the iridium(100) (Fm3̄m)/copper zinc silicon sulfide (110) (Pmn2₁) interface was studied in ML-r2SCAN+rVV10 with HSE06 band edges (remark: this method failed a lab check), where its Schottky barrier Φ_n equals 1.7 eV. BaF₂₄P₂Sr₃V₆ (P4₂/mnm) was studied in ML-r2SCAN+U (remark: without LO-TO splitting), where its highest optical phonon frequency at Γ equals 665 cm^-1. C₁₈H₂₀O₈S₂Pb (C2) was studied in ML-r2SCAN+rVV10, where its electron band mass equals 5 mₑ. Within ML-r2SCAN+rVV10 with HSE06 band edges, Ibam SiS2(100) on P213 RuSi(110) is found to have an E_v(SiS₂) - E_v(RuSi) of -2.0 eV.